ML-r2SCAN predicts that the Be–Ti antisite pair in Be2 Ti5 in C2/c, No. 15 (charge: 0) has an E$_f$ (close antisite pair) of 1.19 eV.
ML-r2SCAN gives amorphous Mo$_{69}$Zr$_{31}$ (remark: a learned potential made the glass) a density of 8.65 g/cc.